Machine-learning estimates, not calculations

Formula  Method  Remark  Work of separation [J/m²]
Al (110) [Fm-3m] with a Co2Si (100) [Pnma] overlayer  ML-estimated r²SCAN+rVV10  -  4.63
P-31m BaSb2O6(11-20) on Cmc21 Al4CO4(010)  ML-estimated r²SCAN+rVV10  -  1.65
Pt2Si (100) [I4/mmm] with a Ta3Al2C (110) [P4_132] overlayer  ML-estimated r²SCAN+rVV10  -  4.04
CaMnO3 (010) [Pnma] with a PaAs2 (001) [P4/nmm] overlayer  ML-estimated r²SCAN+rVV10  this method failed a lab check: work of separation  1.9
interface between Cu3Au (111) and MoO2 (010)  ML-estimated r²SCAN+rVV10  this method has passed no lab check, and failed one on pairs that react  1.09
As2Se3 (010) [P2_1/c] with a NdPdBi (110) [F-43m] overlayer  ML-estimated r²SCAN+rVV10  -  0.94
CaF2 (110) [Fm-3m] with a GdScO3 (100) [Pnma] overlayer  ML-estimated r²SCAN+rVV10  -  1.31
CuGaSe2 (101) [I-42d] with a Cu (111) [Fm-3m] overlayer  ML-estimated r²SCAN+rVV10  this method failed a lab check: work of separation  1.41
FeAl3Si2 (110) [Pbcn] with a Mg (0001) [P6_3/mmc] overlayer  ML-estimated r²SCAN+rVV10  -  1.66
Ti (10-11) [P6_3/mmc] with an Y2C (10-14) [R-3m] overlayer  ML-estimated r²SCAN+rVV10  -  2.43
CuInS2 (110) [I-42d] with a LaCuO3 (11-20) [R-3c] overlayer  ML-estimated r²SCAN+rVV10  this method failed a lab check: work of separation  1.42
Fm-3m Al(110) on P63/mmc TaS2(0001)  ML-estimated r²SCAN+rVV10  -  1.54